Properties predicted by machine learning for materials that may not exist (not first-principles results).

Crystal & Space group & System & Theory & Remark & Result \\
\hline
NaTaO$_3$ (120) covered by Li (110) & - & - & ML-r2SCAN+rVV10 with HSE06 band edges & - & n-type Schottky barrier height -0.3 eV \\
Ni$_{77}$Hf$_8$Ta$_6$Si$_9$ metallic glass (at.%) & - & - & ML-r²SCAN & a learned potential made the glass & dens. 10.2 g/cc \\
Ni(001) on LaGaO3(120) (orthorhombic perovskite structure) & - & - & ML-r2SCAN+rVV10 with HSE06 band edges & - & n-type Schottky barrier height 2.4 eV \\
magnesium zirconium platinum oxide (Mg$_3$ZrPtO$_7$) & No. 6 & O vacancy, in the growth that favours it most & ML-r2SCAN with HSE06 band edges & further charges may be stable & defect formation energy with E$_F$ halfway between the VBM and CBM 2.3 eV \\
amorphous Nb$_{0.8}$Ti$_{0.2}$O$_{2.4}$/GaN interface & - & - & ML-r2SCAN with hybrid band edges & a learned potential made the glass; this method failed a lab check & electron tunneling barrier 0.8 eV \\
YAu$_2$(SO$_4$)$_4$ & No. 12 & at 300 K & ML-r²SCAN & - & isotope-pure lattice thermal conductivity (LTC) 2.1 W m-1 K-1 \\
a-(In$_2$O$_3$)$_{0.57}$(Li$_2$O)$_{0.28}$(B$_2$O$_3$)$_{0.15}$ & - & - & ML-r2SCAN+rVV10 & a learned potential made the glass & dens. 5.5 g/cc \\
copper beryllium aluminum selenide (CuBe$_2$AlSe$_4$) & No. 121 & Li replacing Be & ML-HSE & further charges may be stable & ε(0/−1) − E$_v$ 0.2 eV \\
Dy4Ir7Ge6 & Im-3m & - & ML-r²SCAN & - & bulk elastic modulus 175 GPa \\
Zr-terminated SrZrO$_3$ (101) covered by La (001) & - & - & ML-r2SCAN+rVV10 with HSE06 band edges & - & n-type Schottky barrier height 0.6 eV \\
RhSn2 on GaAs(110) & - & - & ML-r2SCAN with HSE06 band edges & this method failed a lab check & n-type Schottky barrier height 0.7 eV \\
Sc$_6$AsN$_3$O$_6$ & No. 147 & - & ML-r²SCAN & - & estimated band gap E$_g$ 1.5 eV \\
Ag$_4$BSbTePbSe$_8$ & No. 115 & - & ML-r²SCAN & - & Drude plasma frequency 1.9 eV \\
bismuth iron oxide (Bi$_5$Fe$_2$O$_{12}$) & No. 12 & (11$\bar{1}$) slab & ML-r2SCAN+rVV10 & - & workfunction 4.9 eV \\
Pm$\bar{3}$m YPt$_3$ (110) contact to R3c BaB$_2$O$_4$ (11$\bar{2}$0) & - & - & ML-r2SCAN+rVV10 with HSE06 band edges & this method failed a lab check & n-type Schottky barrier height 2.2 eV \\
CaWO$_4$ (001) covered by Pd (111) & - & - & ML-r2SCAN+rVV10 & this method failed a lab check & ideal work of separation 0.7 J m-2 \\